Estimates, from a fitted model

Columns: ML-estimated Debye temperature [K]; ML-estimated thermal conductivity λ [W/(m K)]; ML-estimated ΔH_f [eV atom⁻¹]; ML-estimated average atomic volume [Å³]
Hf₀.₀₉Ta₀.₉₁ is 250 32.1 -0.04 18.6
NdGa₃Ni₉Ge₂Pt₂ is 310 8.7 -0.48 13.6
ZrCu2 is 310 21.8 -0.17 15.3
La₃Ga₂ is 190 1.56 -0.56 30
Er₂MoO₅ is 430 3.35 -3.3 12.9
SrSbPd is 220 19.7 -1.0 26
BaAl₀.₈₃Ga₀.₁₇Si (P-6m2) is 300 9.1 -0.50 27
Sr2CdC2O7 is 380 1.49 -2.3 12.9
KBi is 130 4.20 -0.44 39
Ca2Ti2Sb2OF2 is 280 1.74 -2.4 18.4
Ag3FeSb3Bi2S10 is 200 0.416 -0.32 22
Eu₂Rh₂O₇ is 420 4.85 -2.2 11.9
PtNbZr (Im-3m) is 250 9.4 -0.70 18.3
ZrVAs is 430 10.6 -0.9 16.6
ZrS₀.₀₇As₁.₃₃O₀.₅ is 350 2.78 -1.6 17.6
Ge2Rh is 340 15.2 -0.41 15.9
LuCdS₄ is 250 1.74 -1.2 21
TmMgNb is 250 15.9 -0.03 23
Ti₅AlGe₂ is 470 7.4 -0.63 16.3
NbCdSiCl₃ is 230 1.05 -1.1 23
LuRuC is 320 16.3 -0.49 14.4
LuPPd is 280 3.27 -1.3 17.0
NbO₃ is 440 4.03 -2.6 13.2
Li₀.₈₈Nb₃O₀.₉₂N₃.₀₈ is 460 19.4 -1.5 10.6
YScZn is 290 11.8 -0.35 23
MnZn₃Al₄ is 400 22.1 -0.15 15.0
MnRhSb₃ is 230 2.72 -0.31 22
Zr(SiLi)₂ is 510 13.9 -0.55 15.9
V₃S₂ is 480 6.2 -0.9 13.8
Pt₅IrAs is 210 10.0 -0.10 15.1
Cr0.87Ru0.13 is 540 14.5 0.06 12.3
CuH₁₀N₄O₆ is 340 1.99 -0.53 8.8